## a-SiO₂/a-HfO₂ interface with Rb–Ta oxide interlayer (cation ratio 75:25)
ML-DFT-r2SCAN results
remark: a learned potential made the glass; this method failed a lab check; the HfO2 is largely crystalline
threshold voltage shift: -1.589 V

## amorphous SiO2/HfO2 with an oxide layer of 75% Th and 25% Ti
ML-DFT-r2SCAN results
remark: a learned potential made the glass; this method failed a lab check; the HfO2 is largely crystalline
threshold voltage shift: -0.299 V

## a-SiO₂/a-HfO₂ interface with Sr–Tc oxide interlayer (cation ratio 50:50)
ML-DFT-r2SCAN results
remark: a learned potential made the glass; this method failed a lab check; the HfO2 is largely crystalline
threshold voltage shift: -0.732 V

## amorphous SiO₂/HfO₂ gate stack with YO_x dipole layer
ML-DFT-r2SCAN results
remark: a learned potential made the glass; this method failed a lab check; the HfO2 is largely crystalline
threshold voltage shift: -0.389 V

## a-SiO₂/a-HfO₂ interface with Ta–Be oxide interlayer (cation ratio 75:25)
ML-DFT-r2SCAN results
remark: a learned potential made the glass; this method failed a lab check; the HfO2 is largely crystalline
threshold voltage shift: -0.067 V

## amorphous SiO₂/HfO₂ with a mixed-oxide dipole layer (50% Eu, 50% V, 3.6×10¹⁴ cations/cm²)
ML-DFT-r2SCAN results
remark: a learned potential made the glass; this method failed a lab check; the HfO2 is largely crystalline
threshold voltage shift: -0.274 V

## a-SiO₂/a-HfO₂ interface with Dy–In oxide interlayer (cation ratio 50:50)
ML-DFT-r2SCAN results
remark: a learned potential made the glass; this method failed a lab check; the HfO2 is largely crystalline
threshold voltage shift: -0.249 V

## a-SiO₂/a-HfO₂ interface with Na–Pr oxide interlayer (cation ratio 75:25)
ML-DFT-r2SCAN results
remark: a learned potential made the glass; this method failed a lab check; the HfO2 is largely crystalline
threshold voltage shift: -1.386 V

## a-SiO₂/a-HfO₂ interface with V–Sm oxide interlayer (cation ratio 75:25)
ML-DFT-r2SCAN results
remark: a learned potential made the glass; this method failed a lab check; the HfO2 is largely crystalline
threshold voltage shift: -0.259 V

## a-SiO₂/a-HfO₂ interface with Mo–Pa oxide interlayer (cation ratio 75:25)
ML-DFT-r2SCAN results
remark: a learned potential made the glass; this method failed a lab check; the HfO2 is largely crystalline
threshold voltage shift: -0.256 V

## a-SiO₂/a-HfO₂ interface with Sm–Be oxide interlayer (cation ratio 75:25)
ML-DFT-r2SCAN results
remark: a learned potential made the glass; this method failed a lab check; the HfO2 is largely crystalline
threshold voltage shift: -0.399 V

## a-SiO₂/a-HfO₂ interface with Ge–Sn oxide interlayer (cation ratio 75:25)
ML-DFT-r2SCAN results
remark: a learned potential made the glass; this method failed a lab check; the HfO2 is largely crystalline
threshold voltage shift: -0.081 V

## a-SiO₂/a-HfO₂ interface with Pm–Ca oxide interlayer (cation ratio 75:25)
ML-DFT-r2SCAN results
remark: a learned potential made the glass; this method failed a lab check; the HfO2 is largely crystalline
threshold voltage shift: -0.666 V

## amorphous SiO2/HfO2 with an oxide layer of 75% P and 25% Mo
ML-DFT-r2SCAN results
remark: a learned potential made the glass; this method failed a lab check; the HfO2 is largely crystalline
threshold voltage shift: -0.457 V

## a-SiO₂/a-HfO₂ interface with K–Ba oxide interlayer (cation ratio 75:25)
ML-DFT-r2SCAN results
remark: a learned potential made the glass; this method failed a lab check; the HfO2 is largely crystalline
threshold voltage shift: -1.951 V

## amorphous SiO₂/HfO₂ with a dipole layer of Zr oxide (3.6×10¹⁴ cations/cm²)
ML-DFT-r2SCAN results
remark: a learned potential made the glass; this method failed a lab check; the HfO2 is largely crystalline
threshold voltage shift: -0.091 V

## a-SiO₂/a-HfO₂ interface with Al–Sc oxide interlayer (cation ratio 50:50)
ML-DFT-r2SCAN results
remark: a learned potential made the glass; this method failed a lab check; the HfO2 is largely crystalline
threshold voltage shift: -0.018 V

## a-SiO₂/a-HfO₂ interface with Lu–Sc oxide interlayer (cation ratio 50:50)
ML-DFT-r2SCAN results
remark: a learned potential made the glass; this method failed a lab check; the HfO2 is largely crystalline
threshold voltage shift: -0.188 V

## amorphous SiO2/HfO2 with an oxide layer of Gd, at 3.6×10¹⁴ cations/cm²
ML-DFT-r2SCAN results
remark: a learned potential made the glass; this method failed a lab check; the HfO2 is largely crystalline
threshold voltage shift: -0.446 V

## a-SiO₂/a-HfO₂ interface with Tb–Mg oxide interlayer (cation ratio 75:25)
ML-DFT-r2SCAN results
remark: a learned potential made the glass; this method failed a lab check; the HfO2 is largely crystalline
threshold voltage shift: -0.408 V

## a-SiO₂/a-HfO₂ interface with Y–Lu oxide interlayer (cation ratio 75:25)
ML-DFT-r2SCAN results
remark: a learned potential made the glass; this method failed a lab check; the HfO2 is largely crystalline
threshold voltage shift: -0.348 V

## amorphous SiO2/HfO2 with an oxide layer of 75% Ba and 25% Be
ML-DFT-r2SCAN results
remark: a learned potential made the glass; this method failed a lab check; the HfO2 is largely crystalline
threshold voltage shift: -1.161 V

## amorphous SiO₂/HfO₂ gate stack with YbO_x dipole layer
ML-DFT-r2SCAN results
remark: a learned potential made the glass; this method failed a lab check; the HfO2 is largely crystalline
threshold voltage shift: -0.253 V

## a-SiO₂/a-HfO₂ interface with W–Gd oxide interlayer (cation ratio 75:25)
ML-DFT-r2SCAN results
remark: a learned potential made the glass; this method failed a lab check; the HfO2 is largely crystalline
threshold voltage shift: -0.224 V

## amorphous SiO₂/HfO₂ with a dipole layer of Ge oxide (3.6×10¹⁴ cations/cm²)
ML-DFT-r2SCAN results
remark: a learned potential made the glass; this method failed a lab check; the HfO2 is largely crystalline
threshold voltage shift: -0.060 V

## a-SiO₂/a-HfO₂ interface with Ho–Pm oxide interlayer (cation ratio 75:25)
ML-DFT-r2SCAN results
remark: a learned potential made the glass; this method failed a lab check; the HfO2 is largely crystalline
threshold voltage shift: -0.395 V

## amorphous SiO2/HfO2 with an oxide layer of 50% P and 50% Yb
ML-DFT-r2SCAN results
remark: a learned potential made the glass; this method failed a lab check; the HfO2 is largely crystalline
threshold voltage shift: -0.230 V

## a-SiO₂/a-HfO₂ interface with Al–Pr oxide interlayer (cation ratio 50:50)
ML-DFT-r2SCAN results
remark: a learned potential made the glass; this method failed a lab check; the HfO2 is largely crystalline
threshold voltage shift: -0.328 V

## a-SiO₂/a-HfO₂ interface with Sn–Pb oxide interlayer (cation ratio 75:25)
ML-DFT-r2SCAN results
remark: a learned potential made the glass; this method failed a lab check; the HfO2 is largely crystalline
threshold voltage shift: -0.276 V

## a-SiO₂/a-HfO₂ interface with Tc–Gd oxide interlayer (cation ratio 50:50)
ML-DFT-r2SCAN results
remark: a learned potential made the glass; this method failed a lab check; the HfO2 is largely crystalline
threshold voltage shift: -0.310 V

## a-SiO₂/a-HfO₂ interface with Mo–Mg oxide interlayer (cation ratio 50:50)
ML-DFT-r2SCAN results
remark: a learned potential made the glass; this method failed a lab check; the HfO2 is largely crystalline
threshold voltage shift: -0.240 V

## a-SiO₂/a-HfO₂ interface with Zr–Ta oxide interlayer (cation ratio 75:25)
ML-DFT-r2SCAN results
remark: a learned potential made the glass; this method failed a lab check; the HfO2 is largely crystalline
threshold voltage shift: -0.100 V